Q: What does ML-HSE give for Au2Ge4O7 [I41cd]?
A: The estimated bandgap energy is 2.0 eV.

Task: estimate the ML-DD-r2SCANH result for GeC [P3m1].
Answer: estimated bandgap energy 2.8 eV

Task: estimate the ML-HSE result for Rb3NaHo4Pu2S12 [C2/m] (remark: 4f levels left out).
Answer: estimated bandgap energy 2.0 eV

Q: What does ML-HSE give for Ce3ZrPoO10 [P-1]?
A: The estimated bandgap energy is 2.7 eV.

Task: estimate the ML-HSE result for ordered CaZr0.5Ti0.5O3 [P21/c].
Answer: estimated bandgap energy 4.6 eV

Task: estimate the ML-HSE result for KScCr2O8 [P-3m1].
Answer: estimated bandgap energy 3.7 eV

Task: estimate the ML-HSE06+D3 result for MgSe [R-3].
Answer: estimated bandgap energy 3.5 eV

Q: What does ML-HSE give for AlCrSe3 [P21/m]?
A: The estimated bandgap energy is 1.6 eV.

Q: What does ML-HSE give for CuIrF6 [P-1]?
A: The estimated bandgap energy is 2.0 eV.

Task: estimate the ML-HSE result for BiGaGe7O18 [P42nm].
Answer: estimated bandgap energy 2.0 eV

Q: What does ML-GW (G₀W₀@r2SCAN) give for InAs3O9 [Cc]?
A: The estimated bandgap energy is 5.8 eV.

Task: estimate the ML-HSE result for YScTe3 [P-1].
Answer: estimated bandgap energy 1.0 eV